# Surrogate-model predictions for materials that may not exist (not simulated directly)

We ran ML-DD-RSH-CAM on selenium replacing fluorine in Ag2SrBaTe2F2 (space group No. 99) (remark: further charges may be stable) and found that its (0/-) CTL below the CBM is 2.19 eV.
When RhSrSi2 (space group No. 63) is calculated with ML-DFT-r2SCAN, the Debye temp. is 352 K.
We ran ML-r2SCAN+rVV10 shifted to the HSE06 gap on Ba2SnS4 (space group P321) and found that its direct optical absorption onset E_onset at 1 μm⁻¹ is 3.42 eV.
When IrSc2O6 (space group No. 136) is calculated with ML-r2SCAN and HSE06, the index of refraction is 2.57.
When Cu2LuO4 (space group No. 15) is calculated with ML-r2SCAN and PBEsol+U, the normal-incidence reflectivity from ε∞ is 0.255.
When LaO2Pd9 (space group No. 123) is calculated with ML-DFT-r2SCAN, the ωp,min is 2.15 eV.
When Pt5Ba6Si (space group No. 156) is calculated with ML-DFT-r2SCAN, the lowest plasmon energy is 8.6 eV.
We ran ML-DFT-r2SCAN on MgIrZn2 (space group I4/mmm) and found that its Im ε_inter at ħω = 2 eV is 13.0.